Within ML-r2SCAN meta-GGA, Hf2SbAu9 (space group P4/mmm) is found to have a formation energy of -0.3 eV/atom.